Crystal & Symmetry & Functional & max. phonon frequency [cm⁻¹] \\
\hline
O6 Sc1 Ta1 Ti1 & #155 & ML-r²SCAN+U & 834 \\
O7 Rb2 Te3 & #2 & ML-r²SCAN & 790 \\
Sr2TeO5 & C2/c & ML-r²SCAN & 771 \\
Cl6 Cs2 Re1 & #225 & ML-r²SCAN+U+rVV10 & 336 \\
TlIn & R-3m & ML-r²SCAN & 128 \\
B2 Co3 P4 V4 & #2 & ML-r²SCAN & 689 \\
B2 Nb1 O6 Tl1 & #33 & ML-r²SCAN & 1503 \\
Ca4 Cu2 Mo1 O12 W1 & #83 & ML-r²SCAN & 846 \\
Ca1 Ni4 O5 & #71 & ML-r²SCAN+U & 601 \\
Ba2CaGe6O6N6 & R-3 & ML-r²SCAN & 920 \\
C₄H₈N₂OS & #14 & ML-r²SCAN & 3426 \\
Al1 B15 Se16 & #8 & ML-r²SCAN+rVV10 & 932 \\
Ge1 Y2 & #189 & ML-r²SCAN & 208 \\
Co1 Ga3 Mn5 Ni1 & #193 & ML-r²SCAN & 288 \\
Hg2 Rb2 S7 Zn4 & #12 & ML-r²SCAN+rVV10 & 358 \\
As3 Cd1 P1 Sn2 Sr1 & #2 & ML-r²SCAN & 343 \\